These calculated values have been blurred a little, so none is exact.

Property: activation energy for diffusion (E<sub>a</sub>); system: migration of the Cu<sub>Ir</sub>–V<sub>Ir</sub> pair in iridium (#225, fcc); approximate DFT (r2SCAN) value: about 4.02 eV.
Evaluating the activation energy for diffusion (E<sub>a</sub>) for migration of the Mg<sub>Co</sub>–V<sub>Co</sub> pair in cobalt metal (#194, hcp) with approximate DFT (r2SCAN) gives about 2.81 eV.
Based on approximate DFT (r2SCAN), the activation energy for diffusion (E<sub>a</sub>) for migration of the Pd<sub>Ti</sub>–V<sub>Ti</sub> pair in titanium (#194, hcp) is estimated at about 3.42 eV.
[approximate DFT (r2SCAN)] The activation energy for diffusion (E<sub>a</sub>) for migration of the Co<sub>Nb</sub>–V<sub>Nb</sub> pair in columbium (#229, bcc) is about 3.92 eV.
